Approximate values from a learned model for materials that may not exist.

1. TaN(10-10) [P-62m]/BaZrO3(110) interface, lattice match 2: ML-r2SCAN+rVV10 with HSE06 band edges (remark: this method failed a lab check) electron Schottky barrier 0.74 eV
2. LaBi(100)/BaZrN2(001) interface: ML-r2SCAN+rVV10 with HSE06 band edges (remark: this method failed a lab check) electron Schottky barrier 0.64 eV
3. CuAu3(111)/rhombohedral MoS2(0001) interface: ML-r2SCAN+rVV10 with HSE06 band edges (remark: this method failed a lab check) electron Schottky barrier 0.50 eV
4. Pt(111)/CsPbF3(110) interface: ML-r2SCAN+rVV10 with HSE06 band edges (remark: this method failed a lab check) electron Schottky barrier 2.31 eV
5. hexagonal Co(0001)/Cu2O(111) interface: ML-r2SCAN+rVV10 with HSE06 band edges (remark: this method failed a lab check) electron Schottky barrier 0.83 eV
6. YRh2(110)/MgGeN2(010) interface, lattice match 2: ML-r2SCAN+rVV10 with HSE06 band edges (remark: this method failed a lab check) electron Schottky barrier 1.84 eV
7. Au(100)/KTbS2(10-11) interface: ML-r2SCAN+rVV10 with HSE06 band edges (remark: this method failed a lab check; 4f levels left out) electron Schottky barrier 1.22 eV
8. LaB6(111)/SrN2O6(111) interface: ML-r2SCAN+rVV10 with HSE06 band edges (remark: this method failed a lab check) electron Schottky barrier 0.76 eV
9. Au(111)/K2PtS2(001) interface: ML-r2SCAN+rVV10 with HSE06 band edges (remark: this method failed a lab check) electron Schottky barrier 1.89 eV
10. Fm-3m Au(111) on R-3m CaGa2As2(11-20), fit 3: ML-r2SCAN+rVV10 with HSE06 band edges (remark: this method failed a lab check) electron Schottky barrier 0.85 eV
11. Fm-3m Ir(111) on Fd-3m La2Hf2O7(110): ML-r2SCAN+rVV10 with HSE06 band edges (remark: this method failed a lab check) electron Schottky barrier 2.93 eV
12. PrH2(111)/CaGeN2(110) interface: ML-r2SCAN+rVV10 with HSE06 band edges (remark: this method failed a lab check; 4f levels left out) electron Schottky barrier 1.89 eV